* amorphous 29Al₂O₃–23.7In₂O₃–26ZnO–21.4MgO (mol%): ML-r2SCAN meta-GGA (remark: a learned potential made the glass) static dielectric constant 11.6
* a-Si₀.₇₅Ti₀.₂₅O₁.₀₂₁N₀.₆₅₃: ML-r2SCAN meta-GGA (remark: a learned potential made the glass) static dielectric constant 8.9
* amorphous 69.3SiO₂–24.2P₂O₅–4.6Na₂O–2B₂O₃ (mol%): ML-r2SCAN meta-GGA (remark: a learned potential made the glass) static dielectric constant 4.45
* amorphous 56GeO₂–24TiO₂–20SiO₂ (mol%): ML-r2SCAN meta-GGA (remark: a learned potential made the glass) static dielectric constant 6.95
* amorphous Ge10Ga24Te66: ML-r2SCAN meta-GGA (remark: a learned potential made the glass) static dielectric constant 20.3
* amorphous 41.8In₂O₃–29.8GeO₂–28.4SiO₂ (mol%): ML-r2SCAN meta-GGA (remark: a learned potential made the glass) static dielectric constant 11.7
* amorphous 39.9Ta₂O₅–60.1BaO (mol%): ML-r2SCAN meta-GGA (remark: a learned potential made the glass) static dielectric constant 14.2
* amorphous 76.4WO₃–18.8HfO₂–4.7Y₂O₃ (mol%): ML-r2SCAN meta-GGA (remark: a learned potential made the glass) static dielectric constant 10.9
* amorphous 32.5Ta₂O₅–27.8GeO₂–26.5WO₃–13.2TiO₂ (mol%): ML-r2SCAN meta-GGA (remark: a learned potential made the glass) static dielectric constant 13.8
* amorphous Si33Ge31Te36: ML-r2SCAN meta-GGA (remark: a learned potential made the glass) static dielectric constant 18.3
* a-As₅₇Ge₁₇Te₂₆: ML-r2SCAN meta-GGA (remark: a learned potential made the glass) static dielectric constant 19.5
* a-Ag₁₅Si₉Te₇₆: ML-r2SCAN meta-GGA (remark: a learned potential made the glass) static dielectric constant 32.4